Crystal & Theory & Remark & Work of separation [J/m²] \\
\hline
hafnium oxide (100) (polar orthorhombic hafnia type) with a zinc(0001) overlayer & ML-r2SCAN+rVV10 & this method failed a lab check & 0.53 \\
matlockite-structured lanthanum oxybromide (001) with a copper(001) overlayer & ML-r2SCAN+rVV10 & this method failed a lab check & 0.44 \\
Nb-terminated aluminium diboride-structured niobium diboride (0001) with a CuAu(101) overlayer & ML-r2SCAN+rVV10 & this method failed a lab check & 4.06 \\
rock salt-structured niobium carbide (110) with a Pt$_3$Sn(111) overlayer & ML-r2SCAN+rVV10 & this method failed a lab check & 3.61 \\